Estimated by a model fitted to DFT

Compound & Functional & Remark & Work of separation W$_{sep}$ [J/m²] \\
\hline
IrO$_2$(110)/ScNiBi(100) & surrogate r2SCAN+rVV10 & this method failed a lab check: work of separation & 3.1 \\
ZrS$_3$(001)/Ca$_2$Al$_2$O$_5$(010) & surrogate r2SCAN+rVV10 & - & 0.4 \\
Cr(110) on Nb2C(01−12) (anti-CdI2 structure) & surrogate r2SCAN+rVV10 & this method has passed no lab check, and failed one on pairs that react & 3.6 \\
LaGa$_2$(10$\bar{1}$2)/ZnSe$_2$(100) & surrogate r2SCAN+rVV10 & this method failed a lab check: work of separation & 2.9 \\
AlB$_2$(10$\bar{1}$1)/BaPd(010) & surrogate r2SCAN+rVV10 & - & 1.4 \\
Ba(110) in contact with ScN(001) (rock salt type) & surrogate r2SCAN+rVV10 & this method failed its lab check & 0.7 \\
I4/mmm TiGa3(001) on Pnma Sn2S3(001) & surrogate r2SCAN+rVV10 & this method failed a lab check: work of separation & 1.6 \\
MoSe$_2$(0001)/NaInS$_2$(10$\bar{1}$1) & surrogate r2SCAN+rVV10 & - & 0.3 \\
Ru(10$\bar{1}$0)/PrBr$_3$(10$\bar{1}$1) & surrogate r2SCAN+rVV10 & this method failed a lab check: work of separation & 0.9 \\
Fm-3m K2PtCl6(100) on P-31m Li2ZrF6(10-10) & surrogate r2SCAN+rVV10 & - & 0.2 \\
Fd-3m LuRh2(110) on F-43m CdSe(110) & surrogate r2SCAN+rVV10 & this method failed a lab check: work of separation & 1.9 \\
CuZn(110) in contact with MoB(112) (α-MoB type) & surrogate r2SCAN+rVV10 & this method has passed no lab check, and failed one on pairs that react & 3.3 \\